| compound | space group | functional | Poisson's ratio |
|---|---|---|---|
| CrGaLa2O6 | R3 | ML-r2SCAN+U | 0.303 |
| Al2AgCr | P4/nmm | ML-DFT (r2SCAN) | 0.261 |
| Zn6Y | Pm-3m | ML-DFT (r2SCAN) | 0.298 |
| Hg4MgS5 | P3m1 | ML-r2SCAN+rVV10 | 0.392 |
| Au3WBiCdTa2 | P4_2/mmc | ML-DFT (r2SCAN) | 0.364 |
| BiSc3 | I4/mmm | ML-DFT (r2SCAN) | 0.249 |
| Au2AsTe | Cm | ML-DFT (r2SCAN) | 0.358 |
| Ag3Cu3Ta2Se7S | P2_1 | ML-DFT (r2SCAN) | 0.300 |
| Ir3CoMg2As4 | P-4m2 | ML-DFT (r2SCAN) | 0.397 |
| Sr5OS4 | I4 | ML-r2SCAN+rVV10 | 0.229 |
| ZrCs3Te4 | P-43m | ML-r2SCAN+rVV10 | 0.362 |
| VCo4B | P6/mmm | ML-DFT (r2SCAN) | 0.306 |
| V6RuRh | Cmmm | ML-DFT (r2SCAN) | 0.322 |
| Ag3RbCs2P2 | R-3m | ML-r2SCAN+rVV10 | 0.308 |
| Al4PtRhSc2 | P-6m2 | ML-DFT (r2SCAN) | 0.297 |
| Ga4IrRh2Ba | R-3m | ML-DFT (r2SCAN) | 0.275 |
| K2YS3 | C2/m | ML-r2SCAN+rVV10 | 0.275 |
| Zr18MnV6Co3N16 | Cm | ML-DFT (r2SCAN) | 0.249 |
| Pb2CoRbF7 | Cmme | ML-DFT (r2SCAN) | 0.335 |
| Sc4MgIr2Cu | R-3m | ML-DFT (r2SCAN) | 0.355 |
| La2Au3Ga4Sn | P-4m2 | ML-DFT (r2SCAN) | 0.336 |
| Ni3MgBa2As4 | P-4m2 | ML-DFT (r2SCAN) | 0.258 |
| Ga6LaCa5 | P-6m2 | ML-DFT (r2SCAN) | 0.246 |
| GdY2Ni9 | R-3m | ML-DFT (r2SCAN) | 0.321 |